compound	theory	energy per unit area to separate the interface into unrelaxed slabs [J/m2]
Ir(111)/ML InSe contact	ML-r2SCAN+rVV10	0.91